{"compound": "In8As7P", "space_group": "F-43m", "system": "S on As's site", "method": "ML-r2SCAN+rVV10 with HSE06 band edges", "remark": "further charges may be stable", "(0/-1) acceptor level above the valence band [eV]": 1.0}
{"compound": "amorphous Nb2O5-TeO2-Al2O3 (33.3 mol% Nb2O5 and 8.5 mol% Al2O3, balance TeO2)", "method": "ML-r2SCAN with HSE06's shift", "remark": "a learned potential made the glass; this method failed a lab check", "estimated Tauc gap [eV]": 3.8}
{"compound": "CaYCo2C2(112) surface", "space_group": "P-4m2, #115", "method": "ML-DFT-r2SCAN", "vacuum work function [eV]": 3.2}
{"compound": "RbNi2P2(010) surface", "space_group": "Cmcm, #63", "method": "ML-DFT-r2SCAN", "surface energy per unit area [J/m²]": 0.3}